tetragonal MgPd2 (space group #139); ML-DFT (r2SCAN); shear modulus of elasticity 45 GPa
glassy Nb21.6Zr5.4Al4.8O60.7N7.5; ML-r²SCAN+rVV10 (remark: a learned potential made the glass); Young's modulus 103 GPa
monoclinic Pt6Sn5 (space group #15); ML-DFT-PBEsol; compression modulus 152 GPa
U3Hf4P8 (space group R-3m); ML-DFT (r2SCAN); compression modulus 104 GPa
KErCl4 (space group C2/c); ML-r²SCAN+rVV10 (remark: 4f levels left out); predicted VBM–CBM gap 5.4 eV
monoclinic EuTa3Tl2I11 (space group #12); ML-GW (G₀W₀@HSE06); predicted VBM–CBM gap 1.4 eV
LaCu2InO5 (space group Pc); ML-hybrid DFT (HSE06); ion-clamped dielectric constant 4.7
hexagonal Ti6SiN4 (space group #194); ML-DFT-PBEsol; formation enthalpy -1.6 eV/atom